Rough figures, taken from calculations and perturbed at random

approximate HSE06 run on rhombohedral lanthanum aluminate (space group R-3c), Ca-vacancy pair (Ca_La–v_O) finished: binding energy (positive if they attract) (Ca_La(0) + v_O(+2) → Ca_La–v_O(+2)) = 0.74 eV
approximate HSE06 run on alpha-quartz silica, Ge-Mg pair (Ge_Si–Mg_Si) (remark: the host may rearrange around Ge_Si–Mg_Si(+2); the host may rearrange around Ge_Si–Mg_Si(+1)) finished: transition level below conduction band (+2/+1) = 7.42 eV
approximate HSE06 run on monoclinic zirconia (space group P2₁/c), Ge-Ti pair (Ge_Zr–Ti_Zr) (remark: the host may rearrange around Ge_Zr–Ti_Zr(+2)) finished: binding energy (positive if they attract) (Ge_Zr(+1) + Ti_Zr(+1) → Ge_Zr–Ti_Zr(+2)) = -0.05 eV
approximate HSE06 run on ZrSiO₄ (zirconium silicate) (space group I4₁/amd), N-Y pair (N_O–Y_Zr) finished: binding energy (positive if they attract) (N_O(0) + Y_Zr(-1) → N_O–Y_Zr(-1)) = 0.06 eV
approximate HSE06 run on BN (boron nitride) (space group F-43m), S-S pair (S_N–S_N) finished: binding energy (positive if they attract) (S_N(+1) + S_N(+1) → S_N–S_N(+2)) = -0.81 eV
approximate HSE06 run on monoclinic HfO2 (space group P21/c), F on O's site next to Zr on Hf's site finished: transition level above valence band (0/-1) = 5.85 eV
approximate HSE06 run on 4H-silicon carbide, Cl-Si pair (Cl_C–Si_C) finished: transition level above valence band (+1/0) = 2.58 eV
approximate HSE06 run on sphalerite zinc selenide, In-vacancy pair (In_Zn–v_Se) finished: transition level above valence band (+1/-1) = 2.21 eV
approximate HSE06 run on argutite (germanium dioxide), Ga-Si pair (Ga_Ge–Si_Ge) finished: binding energy (positive if they attract) (between neutral defects) = -0.42 eV
approximate HSE06 run on hexagonal gallium nitride, Cd-F pair (Cd_Ga–F_N) finished: binding energy (positive if they attract) (Fermi level at mid-gap) = 1.59 eV
approximate HSE06 run on bixbyite scandium oxide, Zn interstitial migration, q = +2 finished: migration barrier (in all three dimensions) = 0.48 eV
approximate HSE06 run on corundum (alumina), Si-vacancy pair (Si_Al–v_O) (remark: Si_Al–v_O can rearrange into a lower defect) finished: binding energy (positive if they attract) (between neutral defects) = 1.21 eV